# ML estimates for real and hypothetical materials (not simulated directly)

| compound | theory | specific interface energy γ<sub>i</sub> [J/m^2] |
|---|---|---|
| Pd<sub>2</sub>Ge/Si (111) stack | ML-r²SCAN | 0.30 |
| VIr<sub>3</sub>/GaP (100) stack | ML-r²SCAN | 0.98 |
| MgRh/AlGaN<sub>2</sub> (10-10) stack | ML-r²SCAN | 1.49 |
| GdB6 on Ga2AsP(001) | ML-r²SCAN | 0.66 |
| Pd/diamond (100) stack | ML-r²SCAN | 3.70 |
| ScGa on CdSe(0001) | ML-r²SCAN | -1.26 |
| V3Rh on Si(111) | ML-r²SCAN | 0.04 |
| CuAl/InAlAs<sub>2</sub> (001) stack | ML-r²SCAN | 0.99 |
| WIr<sub>3</sub>/6H-SiC (000-1) stack | ML-r²SCAN | 1.08 |
| Ag<sub>3</sub>Sb/Cd<sub>2</sub>SeTe (110) stack | ML-r²SCAN | 0.45 |
| VAl<sub>3</sub>/Ge (100) stack | ML-r²SCAN | 1.24 |
| La<sub>5</sub>Si<sub>3</sub>/3C-SiC (100) stack | ML-r²SCAN | 1.53 |